According to ML-DFT (r2SCAN), amorphous Sb36S43Te21 (remark: a learned potential made the glass) has a static dielectric constant of 30.4.
According to ML-DFT (r2SCAN), a-As0.41Te0.28In0.16Se0.15 (remark: a learned potential made the glass) has a static dielectric constant of 20.7.
According to ML-DFT (r2SCAN), a-Ta0.48Zr0.38Al0.14Ox (remark: a learned potential made the glass) has a static dielectric constant of 18.7.
At the ML-DFT (r2SCAN) level, HfCaTiON glass (26 at.% Hf, 7.2 at.% Ca, 4.5 at.% Ti, 50.5 at.% O and 11.8 at.% N) (remark: a learned potential made the glass) shows a static dielectric constant of 20.2.
According to ML-DFT (r2SCAN), a-Si0.64Zr0.28Mg0.08Ox (remark: a learned potential made the glass) has a static dielectric constant of 7.49.
At the ML-DFT (r2SCAN) level, amorphous Ca17P15Si7Te61 (remark: a learned potential made the glass) shows a static dielectric constant of 20.1.
According to ML-DFT (r2SCAN), a-Ta0.52Nb0.44Ge0.04Ox (remark: a learned potential made the glass) has a static dielectric constant of 20.1.
According to ML-DFT (r2SCAN), amorphous gallium-tellurium (40 at.% Ga and 60 at.% Te) (remark: a learned potential made the glass) has a static dielectric constant of 16.1.
At the ML-DFT (r2SCAN) level, a-Zn0.35Ga0.3In0.22Sn0.13Ox (remark: a learned potential made the glass) shows a static dielectric constant of 13.8.
According to ML-DFT (r2SCAN), a-Se0.57Ge0.22Te0.13Sb0.08 (remark: a learned potential made the glass) has a static dielectric constant of 12.1.
At the ML-DFT (r2SCAN) level, amorphous germanium aluminum oxynitride (Ge0.69Al0.31O0.847N0.665) (remark: a learned potential made the glass) shows a static dielectric constant of 9.9.
According to ML-DFT (r2SCAN), a-K0.51Sr0.49Ox (remark: a learned potential made the glass) has a static dielectric constant of 12.1.